Machine-learning estimates, not calculations

Crystal & Method & Remark & Result \\
\hline
Ni$_{3}$P(100) with a TaMoN(001) overlayer & ML-estimated r2SCAN+rVV10 & - & work of separation per unit area 2.4 J/m^2 \\
MgMoN$_{2}$(0001) with an AgAlTe$_{2}$(101) overlayer & ML-estimated r2SCAN+rVV10 & - & work of separation per unit area 1.3 J/m^2 \\
Ga(010) on KMgF3(110) (cubic perovskite structure) & ML-estimated r2SCAN+rVV10 & this method failed a lab check: a work of adhesion's change between two substrates & interface separation energy 0.3 J/m^2 \\
YTaO$_{4}$(010) with an Al(110) overlayer & ML-estimated r2SCAN+rVV10 & this method failed a lab check: work of separation & work of separation per unit area 0.9 J/m^2 \\
Sr$_{3}$GeO(010) with a SrMg(111) overlayer & ML-estimated r2SCAN+rVV10 & this method failed a lab check: work of separation & work of separation per unit area 1.1 J/m^2 \\
Pm-3m MgAu(100) on P4/mbm Hf3Ge2(100) & ML-estimated r2SCAN+rVV10 & - & work of separation per unit area 3.1 J/m^2 \\
ZrRu(110) with a Hf$_{2}$Ge(112) overlayer & ML-estimated r2SCAN+rVV10 & - & work of separation per unit area 3.5 J/m^2 \\
Ti$_{2}$GaC(0001) with a NiSb(0001) overlayer & ML-estimated r2SCAN+rVV10 & - & work of separation per unit area 4.1 J/m^2 \\
Ga$_{2}$AsP(100) [zincblende (110)] with a Pd$_{3}$Sn(111) overlayer & ML-estimated r2SCAN+rVV10 & this method failed a lab check: work of separation & work of separation per unit area 1.6 J/m^2 \\
KBr(110) with a MoSi$_{2}$(101) overlayer & ML-estimated r2SCAN+rVV10 & this method failed a lab check: work of separation & work of separation per unit area 0.4 J/m^2 \\
TiO$_{2}$(001) (brookite structure)/Li(110) interface & ML-estimated r2SCAN+rVV10 & this method failed a lab check: a work of adhesion's change between two substrates & interface separation energy 2.1 J/m^2 \\
rhombohedral GeTe(11$\bar{2}$0) with a RbLuO$_{2}$(10$\bar{1}$4) overlayer & ML-estimated r2SCAN+rVV10 & - & work of separation per unit area 0.5 J/m^2 \\
Im-3m Ta(110) on Pm-3m NbRh3(111) & ML-estimated r2SCAN+rVV10 & - & work of separation per unit area 5.4 J/m^2 \\
Mo$_{5}$Si$_{3}$(101) (W5Si3 type)/Ir(001) interface & ML-estimated r2SCAN+rVV10 & this method has passed no lab check, and failed one on pairs that react & interface separation energy 5.5 J/m^2 \\
Ge(100) with a Na(110) overlayer & ML-estimated r2SCAN+rVV10 & this method failed a lab check: work of separation & work of separation per unit area 1.7 J/m^2 \\
BiOF(001) with a PrN(100) overlayer & ML-estimated r2SCAN+rVV10 & - & work of separation per unit area 1.1 J/m^2 \\
LaCuOS(001) with a CaF$_{2}$(110) overlayer & ML-estimated r2SCAN+rVV10 & - & work of separation per unit area 0.6 J/m^2 \\
Pnnm CuSe2(010) on Cmc21 WP2(010) & ML-estimated r2SCAN+rVV10 & - & work of separation per unit area 1.1 J/m^2 \\
AlN(11$\bar{2}$0) with a CaPtO$_{3}$(110) overlayer & ML-estimated r2SCAN+rVV10 & - & work of separation per unit area 2.5 J/m^2 \\
CaPdF$_{6}$(11$\bar{2}$0) with a ZnTiO$_{3}$(0001) overlayer & ML-estimated r2SCAN+rVV10 & - & work of separation per unit area 0.8 J/m^2 \\
Li$_{2}$Se(110) with a Ta(100) overlayer & ML-estimated r2SCAN+rVV10 & this method failed a lab check: work of separation & work of separation per unit area 1.1 J/m^2 \\
PaIr$_{3}$(100) with a Ti$_{5}$Si$_{3}$(10$\bar{1}$0) overlayer & ML-estimated r2SCAN+rVV10 & - & work of separation per unit area 5.4 J/m^2 \\
VTc(110) with a Dy(10$\bar{1}$0) overlayer & ML-estimated r2SCAN+rVV10 & - & work of separation per unit area 3.4 J/m^2 \\
P63/mmc Ta3AlC2(0001) on Fm-3m Li2S(110) & ML-estimated r2SCAN+rVV10 & this method failed a lab check: work of separation & work of separation per unit area 1.5 J/m^2 \\
ThO$_{2}$(111) (fluorite type)/Pt$_{3}$Sn(111) interface & ML-estimated r2SCAN+rVV10 & this method failed a lab check: a work of adhesion's change between two substrates & interface separation energy 1 J/m^2 \\
GaSb(100) with a Ti(10$\bar{1}$0) overlayer & ML-estimated r2SCAN+rVV10 & this method failed a lab check: work of separation & work of separation per unit area 2.9 J/m^2 \\
hexagonal CdS(11$\bar{2}$0) with a Mo(100) overlayer & ML-estimated r2SCAN+rVV10 & this method failed a lab check: work of separation & work of separation per unit area 2.3 J/m^2 \\
HfSiO$_{4}$(101) (zircon type)/Al$_{3}$Sc(111) interface & ML-estimated r2SCAN+rVV10 & this method failed a lab check: a work of adhesion's change between two substrates & interface separation energy 1.5 J/m^2 \\
Pd(001) on WSi2(110) (molybdenum disilicide structure) & ML-estimated r2SCAN+rVV10 & this method has passed no lab check, and failed one on pairs that react & interface separation energy 4.4 J/m^2 \\
Pt$_{2}$Ge(11$\bar{2}$1) with an YCo$_{5}$(10$\bar{1}$0) overlayer & ML-estimated r2SCAN+rVV10 & - & work of separation per unit area 3.4 J/m^2 \\
BaSiF$_{6}$(11$\bar{2}$0) with a cubic NbN(100) overlayer & ML-estimated r2SCAN+rVV10 & this method failed a lab check: work of separation & work of separation per unit area 0.5 J/m^2 \\
P4/nmm InBi(001) on P63mc AlN(10-10) & ML-estimated r2SCAN+rVV10 & this method failed a lab check: work of separation & work of separation per unit area 0.7 J/m^2 \\